{"formula": "TlSnS2Br", "sg": "P21/m", "xc": "ML-r2SCAN+rVV10", "estimated least direct gap [eV]": 1.44}
{"formula": "GaMnHf4Si2O15", "sg": "R-3, rhombohedral", "xc": "ML-r2SCAN shifted to the HSE06 gap", "birefringence at 589 nm": 0.088}
{"formula": "GaMn2YN", "sg": "Cmcm, orthorhombic", "xc": "ML-r²SCAN", "elastic constant (C11) [GPa]": 184}
{"formula": "C14F16N4S2Si", "sg": "P-1", "xc": "ML-r2SCAN+rVV10", "electron density of states mass [m_e]": 7.1}